# Properties predicted by machine learning for real and hypothetical materials (not first-principles results)

Within ML-evGW0, SrAg2TiS4 (I222) is found to have a predicted bandgap of 1.27 eV.